Estimates for ideal, clean interfaces

Crystal & Theory & Remark & W_sep [J/m²] \\
\hline
Lu(10-10)/V(110) & surrogate r2SCAN+rVV10 & - & 3.6 \\
Rh(111)/Ti2O(01-11) & surrogate r2SCAN+rVV10 & - & 5.1 \\
PtCoO2(11-20)/AlTaO4(010) & surrogate r2SCAN+rVV10 & this method failed a lab check: work of separation & 1.9 \\
ZnWO4(010) (wolframite type)–Zr(0001) interface & surrogate r2SCAN+rVV10 & this method failed a lab check: a work of adhesion's change between two substrates & 3 \\
GdScO3(100)/perovskite CaSnO3(001) & surrogate r2SCAN+rVV10 & - & 3 \\
HfH2(112)/ZnCN2(110) & surrogate r2SCAN+rVV10 & this method failed a lab check: work of separation & 1.3 \\
Zr3Te(110)/KErS2(10-14) & surrogate r2SCAN+rVV10 & this method failed a lab check: work of separation & 1.4 \\
LaGa2(10-11)/MoP(0001) & surrogate r2SCAN+rVV10 & - & 3.4 \\
BaWO4(101) (scheelite type)–Ir(001) interface & surrogate r2SCAN+rVV10 & this method failed a lab check: a work of adhesion's change between two substrates & 0.8 \\
I4/mmm MoSi2(001) on P4/mmm MnAl(001) & surrogate r2SCAN+rVV10 & - & 3.8 \\
Nb2Se9(010)/InN(11-20) & surrogate r2SCAN+rVV10 & - & 1 \\
NiGe(011)/TiSi(001) & surrogate r2SCAN+rVV10 & - & 2.2 \\
CuSe2(001)/GdAlO3(110) & surrogate r2SCAN+rVV10 & this method failed a lab check: work of separation & 0.8 \\
CdTe(110)/AlGaAs2(112) [zincblende (110)] & surrogate r2SCAN+rVV10 & - & 0.5 \\
Rh(001) on WSi2(110) (molybdenum disilicide structure) & surrogate r2SCAN+rVV10 & this method has passed no lab check, and failed one on pairs that react & 5.3 \\
Mg4Nb2O9(0001)/cubic BN(111)B & surrogate r2SCAN+rVV10 & - & 2.4 \\
Pt2Ge(10-10)/AlAs(110) & surrogate r2SCAN+rVV10 & this method failed a lab check: work of separation & 2 \\
Nb2GaC(10-10)/SnS(100) & surrogate r2SCAN+rVV10 & this method failed a lab check: work of separation & 0.9 \\
TaNi2(001)/Cu2HgSiTe4(103) & surrogate r2SCAN+rVV10 & this method failed a lab check: work of separation & 2.7 \\
Fm-3m Co(111) on Cmcm Ca3VN3(001) & surrogate r2SCAN+rVV10 & this method failed a lab check: work of separation & 1.9 \\
Y2C(0001)/RuAl(100) & surrogate r2SCAN+rVV10 & - & 4 \\
Y4C5(110)/Mo2C(010) & surrogate r2SCAN+rVV10 & - & 3.4 \\
Mo3Ga(110)/trigonal GeO2(10-11) & surrogate r2SCAN+rVV10 & this method failed a lab check: work of separation & 3.1 \\
CoSi(110) (FeSi type)–Re(0001) interface & surrogate r2SCAN+rVV10 & this method has passed no lab check, and failed one on pairs that react & 4.1 \\
Cu2CdSiS4(010)/Cu2MgSiS4(010) & surrogate r2SCAN+rVV10 & - & 0.7 \\
P4/mbm Hf3Ge2(100) on Fm-3m HfC(100) & surrogate r2SCAN+rVV10 & - & 2.7 \\
NbB(010) (CrB type)–Pt3Sn(111) interface & surrogate r2SCAN+rVV10 & this method has passed no lab check, and failed one on pairs that react & 4.2 \\
P63/mmc NbSe2(0001) on P63/mmc Os(0001) & surrogate r2SCAN+rVV10 & - & 1.8 \\
P4/mmm TiAl(001) on Pm-3m Ca3BiN(100) & surrogate r2SCAN+rVV10 & this method failed a lab check: work of separation & 1.9 \\
cubic TaN(100)/Mg2SiO4(100) & surrogate r2SCAN+rVV10 & this method failed a lab check: work of separation & 1.4 \\
Ta(110)/AlTaO4(010) & surrogate r2SCAN+rVV10 & this method failed a lab check: work of separation & 2.1 \\
Cu6Sn5(110)/Ni3P(101) & surrogate r2SCAN+rVV10 & - & 2.3 \\